Machine-learning estimates, not calculations

[ML-predicted r2SCAN] BN in P63/mmc, diffusing Co interstitials, q = +2, hexagonal: kinetic barrier to long-range diffusion = 0.44 eV
[ML-estimated r2SCAN] GaAs, +2 state of the O_As-V_As pair, zinc-blende: rate-limiting migration barrier = 2.43 eV
[estimated HSE06] SiC, Sc_int with charge +3, 3C: diffusion barrier = 2.92 eV
[ML-predicted r2SCAN] rutile SnO2, +2 state of interstitial Mo: kinetic barrier to long-range diffusion = 1.12 eV
[surrogate r2SCAN] WC-type TaN, O substituting Ta and migrating via a Ta vacancy: migration barrier = 4.22 eV
[ML-r2SCAN] zinc-blende InP, vacancy-mediated Sr_In (V_In partner), q = -4: rate-limiting migration barrier = 2.01 eV
[ML-predicted r2SCAN] YF3 in Pnma, Br on interstitial sites carrying total charge -1, orthorhombic: migration enthalpy = 0.88 eV
[ML-r2SCAN] ZrSiO4, Sc(i) with charge +1, zircon-type: activation energy for migration = 0.27 eV